Hint: tetragonal Te(FeAs)2 [I4/mmm, #139] has an ML-estimated lattice parameter of 6.072 ångströms.
Hint: EuMnSeBr [P4/nmm] has an ML-estimated lattice parameter of 4.951 ångströms.
Hint: tetragonal Sr5Zn4Ga8O21 [I4/m, #87] has an ML-estimated lattice parameter of 10.09 ångströms.
Hint: hexagonal NbPdGe [P63/mmc, #194] has an ML-estimated lattice parameter of 5.510 ångströms.